Q: What does ML-DFT-r2SCAN give for BaIn2RhSn (I4mm, no. 107)?
A: The ΔHf is -0.6 eV/atom.